compound & space group & case & method & remark & result \\
\hline
Zn2Pd9Ta & P4/mmm & - & ML-r²SCAN & - & bulk modulus 185 GPa \\
Bi2Ni2ScLa & P-4m2 & - & ML-HSE06 & - & electronic permittivity 18.5 \\
Ta7N9(10-10) & P321 & - & ML-r²SCAN & - & surface energy 2.27 J/m2 \\
VMn4As3O14 & I4 & - & ML-HSE06 & - & predicted band gap 2.71 eV \\
crystalline Ti3MoC4 gate electrode on amorphous ZrO2, interfacial oxygen 7 nm⁻² & - & - & ML-r²SCAN & a learned potential made the glass; this method failed a lab check & effective work function 3.87 eV \\
Lu2Bi12GeRuO24 & R-3 & - & ML-r²SCAN & - & predicted band gap 1.06 eV \\
film of CuZn(110) on Sn-terminated CaSnO3(010) & - & - & ML-r2SCAN+rVV10 with HSE06 band edges & - & electron barrier 1.32 eV \\
Si6As8Se3(10-12) & P31m & - & ML-r²SCAN & - & surface energy 0.53 J/m2 \\
TiGe2(010) (Fddd) on CdS(110) (F-43m) & - & - & ML-r2SCAN+rVV10 & this method failed a lab check & work of separation 0.99 J/m² \\
ReO3 deposited on GaP(001) & - & - & ML-r2SCAN with HSE06 band edges & this method failed a lab check & electron barrier 1.32 eV \\
AlBiSO6 & P-31c & - & ML-r²SCAN & - & electronic permittivity 4.26 \\
RaSi2B2O8 & P-1 & - & ML-HSE06 & - & electronic permittivity 2.85 \\
CuLa2BaO5 & I4cm & at a temperature of 300 K & ML-r2SCAN+U & - & isotopically pure lattice thermal conductivity 2.71 W/(m K) \\
NaAsTeO5 & P-1 & - & ML-HSE06 with spin-orbit coupling where it matters, over all directions & - & electron effective mass 0.96 m_e \\
RhHgLi2F8 & Cmmm & - & ML-r²SCAN & - & formation energy -2.17 eV/atom \\
Si(100) (Fd-3m)/Rb2PdC2(10-10) (P-3m1) stack & - & - & ML-r2SCAN+rVV10 with HSE06 band edges & - & valence offset (film less substrate) 0.33 eV \\
W(110) (Im-3m) on Si3Ge(112) (P-4m2) [diamond structure (110)] & - & - & ML-r2SCAN+rVV10 & this method failed a lab check & work of separation 3.98 J/m² \\
Ti4O5N2 & I4cm & (211) surface & ML-r²SCAN & - & surface energy 1.11 J/m2 \\
Au2BaO4 & I4_1/a & La replacing Ba & ML-HSE06 & further charges may be stable & transition level above valence band (+1/0) 2.56 eV \\
RbLuS2(0001) (R-3m) on CuGaS2(101) (I-42d) & - & - & ML-r2SCAN+rVV10 & this method failed a lab check & work of separation 0.28 J/m² \\
monolayer ZrNCl on Cr(110) & - & - & ML-r2SCAN+rVV10 with HSE06 band edges & this method failed a lab check & electron barrier -0.08 eV \\
KZnN2H3 & Pnma & - & ML-r²SCAN & - & static dielectric constant 8.2 \\
Al2ZnMg2 & C2/c & - & ML-r²SCAN & - & plasma frequency 6.21 eV \\
gallium & P6_3/mmc & dilute solid solution of magnesium & ML-r²SCAN & - & heat of solution from its element 0.03 eV \\
La0.5Bi0.5LuO3/Y0.5Bi0.5ScO3 interface, strained to BaTiO3 (001) & - & - & an ML model of a dielectric-dependent hybrid + spin-orbit coupling & this method failed a lab check & electron barrier from the first layer into the second 0.27 eV \\
AuTaZr2 & Pmmm & Ta_Zr–Zr_Ta double antisite, charge: 0 & ML-r²SCAN & - & energy to exchange two nearby atoms 0.29 eV \\
Pd13Zn2 & P-1 & - & ML-r²SCAN & - & resistivity at 300 K 19.4 μΩ cm \\
film of CuPd(110) on polar orthorhombic hafnia-structured HfO2(210) & - & - & ML-r2SCAN+rVV10 with HSE06 band edges & - & electron barrier 3.07 eV \\
SrGe deposited on 6H-SiC(000-1) & - & - & ML-r²SCAN & - & interface energy 1.81 J/m² \\
Ti3V gate electrode on amorphous Al2O3 & - & - & ML-r²SCAN & a learned potential made the glass & unrelaxed work of separation 4.07 J/m² \\
Li2O(111) (Fm-3m) contacted by ZrSi2(010) (Cmcm) & - & - & ML-r2SCAN+rVV10 with HSE06 band edges & this method failed a lab check & electron barrier 2.98 eV \\
TlBO3 & Pnma & at 300 K & ML-r²SCAN & - & isotopically pure lattice thermal conductivity 3.01 W/(m K) \\